Estimates for ideal, clean interfaces

Fm-3m CaF2(111) on R-3m SrUO4(01-12)
functional: surrogate r²SCAN+rVV10
work of separation: 1.08 J/m²

P42/mnm TiO2(100) on I-42d AgInSe2(101)
functional: surrogate r²SCAN+rVV10
work of separation: 0.37 J/m²

rhombohedral B (10-11) covered by trigonal Se (10-10)
functional: surrogate r²SCAN+rVV10
work of separation: 2.85 J/m²

cubic CdSe (100) covered by cubic BP (100)
functional: surrogate r²SCAN+rVV10
work of separation: 2.04 J/m²

orthorhombic CrB (111) covered by hexagonal V2AlC (0001)
functional: surrogate r²SCAN+rVV10
work of separation: 5.92 J/m²

P4/nmm ZrS(001) on P-31m BaSb2O6(10-11)
functional: surrogate r²SCAN+rVV10
remark: this method failed a lab check: work of separation
work of separation: 1.55 J/m²

cubic RuAl (100) covered by hcp Er (0001)
functional: surrogate r²SCAN+rVV10
work of separation: 5.04 J/m²

hexagonal Be (10-11) covered by hexagonal YB2 (11-20)
functional: surrogate r²SCAN+rVV10
work of separation: 2.5 J/m²

cubic FeRh (100) covered by tetragonal Cr5B3 (112)
functional: surrogate r²SCAN+rVV10
work of separation: 5.37 J/m²

rhombohedral B13C2 (0001) covered by tetragonal Pt3Ge (101)
functional: surrogate r²SCAN+rVV10
work of separation: 4.22 J/m²

I4/mmm WSi2(001) on F-43m AlSb(110)
functional: surrogate r²SCAN+rVV10
remark: this method failed a lab check: work of separation
work of separation: 1.55 J/m²

cubic NbO (110) covered by hexagonal AuSn (10-11)
functional: surrogate r²SCAN+rVV10
work of separation: 1.96 J/m²

Pm-3m BaNbO3(100) on Fd-3m TiW(100) [bcc (100)]
functional: surrogate r²SCAN+rVV10
work of separation: 2.88 J/m²

cubic K2PtCl6 (100) covered by hexagonal Re (0001)
functional: surrogate r²SCAN+rVV10
remark: this method failed a lab check: work of separation
work of separation: 0.47 J/m²

tetragonal Cu2HgSiTe4 (001) covered by orthorhombic CaCl2 (110)
functional: surrogate r²SCAN+rVV10
work of separation: 0.32 J/m²

hexagonal AlB2 (10-12) covered by hexagonal BaAg5 (10-10)
functional: surrogate r²SCAN+rVV10
work of separation: 1.74 J/m²